ML-r2SCAN gives the (01-12) surface of trigonal Ti3C2N [P-3m1, no. 164] a vacuum work function of 3.71 eV. ML-r2SCAN predicts that the (101) surface of tetragonal palladium arsenide (Pd4As) [P-42_1c, no. 114] has a vacuum work function of 4.77 eV.